Learned estimates of DFT results for real and hypothetical materials

crystal  symmetry  case  theory  remark  result
ML antimonene on a Ta (100) electrode  -  -  ML-r2SCAN+rVV10  -  unrelaxed W_sep 4.8 J m⁻²
amorphous 66.4Sc₂O₃-15.5Al₂O₃-18.2TeO₂ (mol%)  -  -  an ML model of a learned potential  -  mass density ρm 3.9 g/cm³
Rh₂La  #141  -  ML-r²SCAN  -  electron-phonon resistivity at 300 K 48 μΩ cm
ordered HfSn₀.₅Si₀.₅  #51  -  ML-r²SCAN  -  ωp 3.5 eV
Rb₆OSe₂  #164  -  ML-r2SCAN+rVV10  -  average electron effective mass 0.3 m_0
NaCuF₃(130)  #63  from the bulk band edges  ML-r2SCAN+U  -  ionization potential (IP) 6.2 eV
In₃Sc₈O₈(110)  #20  -  ML-PBEsol  -  electron work function 3.2 eV
Cd₂AlCe₆BS₁₄  #2  temperature: 300  ML-r²SCAN  -  average LTC at room temperature excluding isotope scattering, from r2SCAN Boltzmann transport calculations 1.0 W/m-K
AsNpC₂(102)  #122  -  ML-r²SCAN  -  surface energy γ 0.8 J m⁻²
B₇NiZr₁₆  #225  -  ML-r2SCAN, quasi-harmonic to first order  -  αV/3 at room temperature (r2SCAN) 7 ppm/°C
Al in Ta at 700 K  -  -  ML-r²SCAN  -  GB segregation free energy -0.6 eV
Er₄CaP₅  #87  -  ML-r²SCAN  4f levels left out  predicted E_gap 0.0 eV
CoSnP₂S₈  #11  -  ML-r2SCAN+U  without LO-TO splitting  highest optical phonon frequency at Γ 596 cm^-1
Hf₇CaSrO₁₆  #146  for T = 300 K  ML-r²SCAN  -  isotopically pure lattice thermal conductivity 5 W/m-K
Cr₂V₄O  #227  paired Cr-on-V and V-on-Cr antisites, charge: 0  ML-r²SCAN  -  energy cost of swapping two nearby atoms 0.5 eV
film of Ni₃Sc on amorphous Al₂O₃  -  -  ML-r²SCAN  a learned potential made the glass  rigid work of separation 2.6 J m⁻²
Sc₂SrAs₂Se₂S₅  #227  -  ML-HSE06  -  predicted E_gap 1.9 eV
LiInSiO4  Pnma  (100) surface, from the bulk band edges  ML-HSE06  -  ionization potential (IP) 7.0 eV
BaMn3(P2Se7)2  P21/c  (100) surface, from the bulk band edges  ML-HSE06  -  ionization potential (IP) 6.0 eV
amorphous Sb41Sn40Ga19 oxide  -  -  ML-r²SCAN  a learned potential made the glass  low-frequency dielectric constant 14
BiGaHf₄N₂  #187  -  ML-r²SCAN  -  ωp 4.7 eV
AgLu₂NaO₄  #164  point defect Lu_Na  ML-DD-RSH-CAM  further charges may be stable  donor level (1+/0) above Ev 4.5 eV
amorphous 84.5ZrO₂-7Lu₂O₃-8.6SiO₂ (mol%)  -  -  ML-r2SCAN+rVV10  a learned potential made the glass  energy of formation -3.6 eV atom⁻¹
ScGeF₆·4H₂O  #14  -  ML-r2SCAN+U+rVV10 and HSE06  -  electronic contribution to the dielectric constant 2.1